Estimates, from a fitted model

compound | ML-estimated band gap energy [electron volts]
Sm6Ba2Ge8S6O21 = 3.74
Ta2Fe0.3Pt0.7S6 = 0.76
Rb1.21Gd2Cu2.79Se5 = 1.62
tetragonal BGe2P (space group I-42d) = 1.42
Be2.76Ni0.24N2 = 2.98
In10LiAs3Se11 = 1.38
Ba3Sn0.24Bi2.76Se8 = 0.87
Ag2Cd0.97Zn0.03SiSe4 = 2.01